Machine-learning estimates, not calculations

Formula  Symmetry  Case  Theory  Remark  Result
4H-SiC  -  Ti_C-Cu_i pair  ML-predicted HSE06  -  binding energy (positive if they attract) (Fermi level at mid-gap) 0.69 eV
monoclinic HfO2  -  one Br atom in place of a host O atom as a nearest neighbour of S at a site normally held by O  surrogate HSE06  -  binding energy (positive if they attract) (Br_O(+1) + S_O(0) → Br_O–S_O(+1)) 0.49 eV
α-Al2O3  R-3c  O interstitial directly beside Cu at an interstitial site  surrogate HSE06  shallow levels aren't counted  transition level above valence band (+3/+2) 0.79 eV
α-quartz SiO2  -  substitutional C on the O sublattice next to Te at an O site  ML-HSE06  shallow levels aren't counted  0/-1 level, VBM-referenced 5.27 eV
β-Ga2O3  C2/m  magnesium substituting for gallium paired with scandium substituting for gallium  ML-estimated HSE06  shallow levels aren't counted  position of the 0/-1 level above the VBM 0.81 eV